compound; space group; system; theory; result
HfTi2SnB; P4/mmm; -; ML-r²SCAN; minimum plasma energy ħω_p 2.21 eV
Ti6CrGe2; P-62m; -; ML-r²SCAN; degree of spin polarisation at the Fermi energy 6 %
HfNi2Ag5; I4/mmm; -; ML-r²SCAN; imaginary dielectric function ε2 (interband only) at 1.25 eV 30.9
ThSeO3; P2_1/m; T/K = 300; ML-r²SCAN; lattice thermal conductivity at a grain size of 100 nm 2.71 W/mK